Sr2GeSe4(010) (Ama2)/zirconium tritelluride (001) (P2_1/m); ML-r2SCAN+rVV10 (remark: this method failed a lab check); work of separation 0.34 J/m²
barium hexafluorogermanate (11-20) (R-3m)/ScAlN2(110) (Pmc2_1) [wurtzite (10-10)]; ML-r2SCAN+rVV10 (remark: this method failed a lab check); work of separation 0.92 J/m²
RuIn3(101) (P4_2/mnm)/sodium(110) (Im-3m); ML-r2SCAN+rVV10 (remark: this method failed a lab check); work of separation 1.17 J/m²
molybdenum digermanide (001) (Pnma)/trititanium aluminide (10-10) (P6_3/mmc); ML-r2SCAN+rVV10 (remark: this method failed a lab check); work of separation 4.14 J/m²
Fm-3m SrS(100) on C2/c Ba2ZnO3(001); ML-r2SCAN+rVV10 (remark: this method failed a lab check); work of separation 0.74 J/m²
indium phosphide (110) (F-43m)/germanium(110) (Fd-3m), coincidence cell 2; ML-r2SCAN+rVV10 (remark: this method failed a lab check); work of separation 2.02 J/m²
Na3OCl(110) (Pm-3m)/hafnium oxide (111) (P2_1/c); ML-r2SCAN+rVV10 (remark: this method failed a lab check); work of separation 0.57 J/m²
silicon ditelluride (0001) (P-3m1)/barium tritelluride (100) (P-42_1m), coincidence cell 2; ML-r2SCAN+rVV10 (remark: this method failed a lab check); work of separation 0.19 J/m²
C2/m SrBi2O4(100) on P63/mmc InSe(0001); ML-r2SCAN+rVV10 (remark: this method failed a lab check); work of separation 0.22 J/m²
Pm-3m NbO(100) on I-42d SiO2(110), fit 4; ML-r2SCAN+rVV10 (remark: this method failed a lab check); work of separation 2.62 J/m²
magnesium aluminate (100) (Fd-3m)/gallium selenide (0001) (P6_3/mmc); ML-r2SCAN+rVV10 (remark: this method failed a lab check); work of separation 0.34 J/m²
titanium trialuminide (101) (I4/mmm)/Ti5Se4(110) (I4/m), coincidence cell 2; ML-r2SCAN+rVV10 (remark: this method failed a lab check); work of separation 1.70 J/m²
iron diphosphide (010) (Pnnm)/aluminum antimonide (110) (F-43m); ML-r2SCAN+rVV10 (remark: this method failed a lab check); work of separation 1.30 J/m²
yttrium scandate (001) (Pnma)/calcium titanate (100) (Pnma), coincidence cell 2; ML-r2SCAN+rVV10 (remark: this method failed a lab check); work of separation 2.95 J/m²
Ca3AsN(110) (Pnma)/SrSi6N8(100) (Imm2); ML-r2SCAN+rVV10 (remark: this method failed a lab check); work of separation 1.98 J/m²
scandium trialuminide (110) (Pm-3m)/hafnium(0001) (P6_3/mmc); ML-r2SCAN+rVV10 (remark: this method failed a lab check); work of separation 3.32 J/m²
copper(I) chloride (110) (F-43m)/aluminum nitride (10-10) (P6_3mc); ML-r2SCAN+rVV10 (remark: this method failed a lab check); work of separation 1.26 J/m²
Mg2NF(001) (I4_1/amd)/bismuth vanadate (010) (Pbcn); ML-r2SCAN+rVV10 (remark: this method failed a lab check); work of separation 1.06 J/m²
barium magnesium fluoride (010) (Cmc2_1)/rubidium oxide (111) (Fm-3m); ML-r2SCAN+rVV10 (remark: this method failed a lab check); work of separation 0.35 J/m²
cesium(110) (Im-3m)/scandium monogermanide (010) (Cmcm); ML-r2SCAN+rVV10 (remark: this method failed a lab check); work of separation 0.48 J/m²
tantalum monoboride (010) (Cmcm)/Cs2HgO2(110) (I4/mmm); ML-r2SCAN+rVV10 (remark: this method failed a lab check); work of separation 3.08 J/m²
Cmcm ZrSi(010) on Fm-3m KH(100); ML-r2SCAN+rVV10 (remark: this method failed a lab check); work of separation 0.54 J/m²
P42/nmc HfO2(100) on P3121 AlPO4(10-10); ML-r2SCAN+rVV10 (remark: this method failed a lab check); work of separation 1.35 J/m²
aluminum arsenide (110) (F-43m)/copper(111) (Fm-3m); ML-r2SCAN+rVV10 (remark: this method failed a lab check); work of separation 1.84 J/m²